Machine-learning estimates, not calculations

Strontium at a zirconium site beside a manganese atom occupying a zirconium site in monoclinic ZrO2 [P21/c] was studied in estimated HSE06 (remark: shallow levels aren't counted), where its ε(+2/+1) referenced to the valence band edge equals 0.44 eV.

The Mo_Al-N_Al complex in wurtzite AlN [P63mc] was studied in ML-estimated HSE06 (remark: shallow levels aren't counted), where its energy of the -1/-2 transition above the valence band top equals 3.99 eV.

Within estimated HSE06, the nearest-neighbour configuration of the Ge-on-C substitution and Mn at an interstitial site in cubic diamond (C) (remark: shallow levels aren't counted) is found to have a transition level above valence band (+1/0) of 3.91 eV.

Mo on the Al site paired with S replacing an As atom in zinc-blende AlAs [F-43m] was studied in ML-HSE06, where its association energy for Mo_Al(-1) + S_As(+1) → Mo_Al–S_As(0) equals 0.97 eV.